Estimated by a model fitted to DFT

According to surrogate r²SCAN+rVV10, Nb3B2(100) [P4/mbm]/Ti(10-10) [P6_3/mmc] has an interfacial work of separation of 5.13 J/m².
According to surrogate r²SCAN+rVV10, I4/mmm In(101) on Pnnm NiSb2(110) has an interfacial work of separation of 1.53 J/m².